ML-r2SCAN+rVV10 predicts that Nb(110)/IrSi(010) (remark: this method failed a lab check) has a work of separation of 4.64 J/m². ML-r2SCAN+rVV10 predicts that monolayer SnS2 on VN(100) has a unrelaxed work of separation of 0.86 J/m². ML-r2SCAN predicts that melt-quenched amorphous Si₀.₄₃B₀.₄Al₀.₁₇O₀.₇₈₇N₀.₆₁₉ (remark: a learned potential made the glass) has a static dielectric constant of 5.72. ML-r2SCAN with hybrid band edges predicts that a-Nd₀.₈La₀.₂O₁.₅/GaN (remark: a learned potential made the glass; this method failed a lab check; 4f levels left out) has an electron barrier of 1.41 eV. ML-r2SCAN predicts that melt-quenched amorphous 60.6HfO₂–29Al₂O₃–10.3MgO (mol%) (remark: a learned potential made the glass) has a static dielectric constant of 14.0. ML-HSE06 + SOC gives In0.25Ga0.75Sb/AlAs0.4375Sb0.5625 on InP(001) (remark: this method failed a lab check) an electron barrier from the first layer into the second of 0.14 eV. ML-r2SCAN+rVV10 predicts that rhombohedral K₂Ac₂Ge₂TeS₄ in R-3m has a bulk modulus of 32.5 GPa. ML-r2SCAN+rVV10 gives melt-quenched amorphous Al₀.₇₆Sc₀.₂₄O₀.₇₀₄N₀.₅₃₁ (remark: a learned potential made the glass) a Young's modulus of 173 GPa. ML-r2SCAN+rVV10 gives monoclinic C₃H₉AlCl₂OSi (010) in P2₁/c (from the bulk band edges) an ionization potential of 7.07 eV. ML-r2SCAN gives melt-quenched amorphous 33.1La₂O₃–47.5SiO₂–10.8Ta₂O₅–8.6TiO₂ (mol%) (remark: a learned potential made the glass) an estimated gap with tail states of 3.91 eV. ML-r2SCAN+U gives orthorhombic LaTiInO₅ in Amm2 (remark: without LO-TO splitting) a highest zone-center phonon of 773 cm-1. ML-r2SCAN gives triclinic Ba₄Ru₄O₁₁ in P1 (remark: without LO-TO splitting) a highest zone-center phonon of 678 cm-1. ML-r2SCAN predicts that rhombohedral Ba₂Na₄TeW₃O₁₆ in R3 has a shear modulus of 31.4 GPa. ML-r2SCAN predicts that indium in molybdenum at 600 K has a free energy of segregation to grain boundaries of -0.93 eV. ML-r2SCAN gives Cu and V on each other's sites in Ti4VCu in C2/m (charge: 0) an energy to exchange two nearby atoms of 0.03 eV. ML-HSE06 + SOC predicts that In0.4375Ga0.5625As0.5625P0.4375/In0.1875Ga0.8125As0.8125P0.1875 on GaAs(001) (remark: this method failed a lab check) has an electron barrier from the first layer into the second of 0.02 eV. ML-HSE06 predicts that triclinic Rb₄ZnTe₃ in P-1 has an estimated band gap of 2.56 eV. ML-r2SCAN+rVV10 predicts that a trigonal MgBr₂(0001)/γ-Bi₂MoO₆(120) junction (remark: this method failed a lab check) has a work of separation of 0.21 J/m². ML-r2SCAN+rVV10 predicts that K10Cd2Hg3Te5Se5 in P21/m has a shear modulus of 11.5 GPa. ML-HSE06 + SOC predicts that the junction between In₀.₁₈₇₅Al₀.₈₁₂₅As₀.₅₆₂₅P₀.₄₃₇₅ and HgCdSe (Hg fraction 0.0625) on a (110) AlSb substrate (remark: this method failed a lab check) has a hole barrier from the first layer into the second of 0.61 eV. ML-r2SCAN+rVV10 predicts that orthorhombic Sc₂Te₂Se (301) in Pnma has a surface energy of 0.57 J/m2. ML-r2SCAN predicts that monoclinic Ba₃LaYUN₆ in C2/m has a shear modulus of 50 GPa. ML-r2SCAN gives Mn3Cr3PdRhN2 in P-42m a plasma energy in r2SCAN of 2.48 eV. ML-r2SCAN gives Re3Mg on amorphous HfSiO4 (remark: a learned potential made the glass) a unrelaxed work of separation of 1.67 J/m².